Machine-learning estimates, not calculations

[ML-predicted HSE06] monoclinic ZrO2 (space group P21/c), one Cr atom in an interstitial position and Cl occupying one O site on neighbouring sites: charge-conserving binding energy for Cl_O(+1) + Cr_i(-1) → Cl_O–Cr_i(0) = 0.57 eV
[surrogate HSE06] o-HfO2 (space group Pca21), Si occupying one Hf site adjacent to substitutional Lu on the Hf site: pair binding energy at total charge -3 = -0.1 eV
[ML-predicted HSE06] 4H-SiC, Pd on the C sublattice with the C_Si substitutional defect as its nearest neighbour: binding energy for all-neutral constituents = 2.28 eV
[estimated HSE06] α-quartz SiO2 (space group P3221), Re substituting for Si directly beside Re occupying one Si site: binding energy for E_F pinned at mid-gap = 0.64 eV
[surrogate HSE06] C (space group Fd-3m), first-neighbour pair formed by Sr at a site normally held by C and interstitial Ni: binding energy for Sr_C(-1) + Ni_i(0) → Sr_C–Ni_i(-1) = 3.54 eV
[surrogate HSE06] hexagonal La2O3 (space group P-3m1), Cu interstitial paired with a H atom at an interstitial site: fixed-charge binding energy (q = -2) = 0.15 eV
[estimated HSE06] rutile SnO2, In at a site normally held by Sn directly beside Ag substituting for Sn: binding energy (Fermi level at the valence band's top) = 0.35 eV
[ML-predicted HSE06] MgO (space group Fm-3m), nearest-neighbor pair of a Mg vacancy and As replacing a Mg atom: fixed-charge binding energy (q = -3) = -0.45 eV
[estimated HSE06] wurtzite AlN (space group P63mc), C on N's site next to Sn on Al's site: energy gain upon C_N(+3) + Sn_Al(+1) → C_N–Sn_Al(+4) = -0.3 eV
[ML-predicted HSE06] SiGe, ordered as zinc blende (the real alloy is random), complex of La on the Ge site and S in place of one Si atom: pair binding energy at total charge -1 = 1.09 eV
[ML-HSE06] θ-Al2O3 (space group C2/m), As_Al-Ni_i complex: defect-pair binding energy for As_Al(+1) + Ni_i(+1) → As_Al–Ni_i(+2) = 0.19 eV
[ML-estimated HSE06] wurtzite ZnO (space group P63mc), Al_Zn substitution next to a lithium atom at an interstitial site: defect-pair binding energy for Al_Zn(+1) + Li_i(+1) → Al_Zn–Li_i(+2) = -0.59 eV